Approximate values: calculated results with some random noise added.

Modelling the aluminum-oxygen pair (Al(B)–O(N)) in h-boron nitride with approximate PBE0, one finds that the binding energy (positive if they attract) (Al_B(0) + O_N(0) → Al_B–O_N(0)) is about 2.23 eV.
Turning to the calcium-vacancy pair (Ca(Hf)–V(O)) in monoclinic hafnium oxide (P2_1/c, No. 14) (remark: the host may rearrange around Ca_Hf–v_O(+2); a lower state of Ca_Hf–v_O(+2) may be missing; the host may rearrange around Ca_Hf(0)), the approximate HSE06 binding energy (positive if they attract) (Ca_Hf(0) + v_O(+2) → Ca_Hf–v_O(+2)) amounts to 1.1 eV.
According to approximate PBE0, the binding energy (positive if they attract) (Zr_Ga(+1) + H_i(+1) → Zr_Ga–H_i(+2)) for the zirconium-hydrogen pair (Zr(Ga)–H(i)) in beta-gallium oxide equals about -0.49 eV.
The approximate r²SCAN number for the binding energy (positive if they attract) (F_O(+1) + v_Al(-3) → F_O–v_Al(-2)) of F on O's site next to a vacancy of Al in rhombohedral LaAlO3 (R-3c) is 0.92 eV.
Checked the approximate HSE06 binding energy (positive if they attract) (As_B(+1) + C_As(-1) → As_B–C_As(0)) for the arsenic-carbon pair (As(B)–C(As)) in c-boron arsenide (remark: As_B–C_As(0) can rearrange into a lower defect; As_B–C_As can rearrange into a lower defect) and got 1.49 eV.
Using approximate PBE0, we find that the binding energy (positive if they attract) (v_Hf(-4) + v_O(-2) → v_Hf–v_O(-6)) for the vacancy-vacancy pair (V(Hf)–V(O)) in o-hafnium oxide (Pca2_1, No. 29) (remark: v_Hf–v_O(-6) may not be converged; v_Hf(-4) may not be converged; v_Hf can rearrange into a lower defect) is -0.46 eV.
At the approximate r²SCAN level, the binding energy (positive if they attract) (C_O(+6) + S_O(0) → C_O–S_O(+6)) for the carbon-sulfur pair (C(O)–S(O)) in monoclinic hafnium oxide (P2_1/c, No. 14) (remark: C_O–S_O(+6) may not be converged; the host may rearrange around C_O(+6); C_O(+6) may not be converged; a level of C_O–S_O may be missing) is 1.86 eV.
For Ge on Si's site next to Mg on Si's site in beta-Si3N4 (P63/m), the binding energy (positive if they attract) (Ge_Si(0) + Mg_Si(-1) → Ge_Si–Mg_Si(-1)) at the approximate r²SCAN level of theory is 0.21 eV.
For a system consisting of the aluminum-strontium pair (Al(Hf)–Sr(Hf)) in ferroelectric orthorhombic hafnium oxide, the approximate HSE06 binding energy (positive if they attract) (Fermi level at the conduction band's bottom) is -0.3 eV.
Q: What is the approximate r²SCAN binding energy (positive if they attract) (As_N(0) + P_N(0) → As_N–P_N(0)) for the arsenic-phosphorus pair (As(N)–P(N)) in α-gallium nitride? A: about -0.09 eV.
Our approximate HSE06 estimate of the binding energy (positive if they attract) (Li_Al(-1) + Si_Al(+1) → Li_Al–Si_Al(0)) for the lithium-silicon pair (Li(Al)–Si(Al)) in wurtzite aluminum nitride (P6_3mc, No. 186) is about 0.7 eV.
The entry for the oxygen-tin pair (O(As)–Sn(Ga)) in zincblende gallium arsenide records the approximate HSE06 binding energy (positive if they attract) (Fermi level at the valence band's top) as -0.61 eV.
The approximate HSE06 result for the binding energy (positive if they attract) (Fermi level at the valence band's top) of the oxygen-hydrogen pair (O(N)–H(i)) in sinoite (disilicon dinitride oxide) (remark: O_N–H_i(+2) is lower with its parts further apart) is -1.10 eV.
